A fitted model's guesses for possibly hypothetical materials:

Calculations on the (10-11) surface of CsInSiO4 [R3] (from the bulk band edges) with ML-HSE06 yield an ionisation energy of 6.7 eV.
With ML-r2SCAN, we obtain for CsAsO₃(120) [P2₁2₁2₁, orthorhombic] (from the bulk band edges) an ionisation energy of 7.0 eV.
With ML-HSE06, we obtain for SrRuO₄(110) [P1̄, triclinic] (from the bulk band edges) an ionisation energy of 6.2 eV.
With ML-HSE06, we obtain for CaZn₂O₃(101̄4) [R3m, rhombohedral] (from the bulk band edges) an ionisation energy of 5.4 eV.
With ML-HSE06, we obtain for MgCr₂O₆(210) [Pmn2₁, orthorhombic] (from the bulk band edges) an ionisation energy of 8.3 eV.
Calculations on FrAgCl₂(301̄) [C2, monoclinic] (from the bulk band edges) with ML-HSE06 yield an ionisation energy of 6.1 eV.
Calculations on Ir₂GeF₈(001) [C2/m, monoclinic] (from the bulk band edges) with ML-HSE06 yield an ionisation energy of 7.7 eV.
With ML-HSE06, we obtain for CuBe₂BS₄(111) [P4̄2m, tetragonal] (from the bulk band edges) an ionisation energy of 6.2 eV.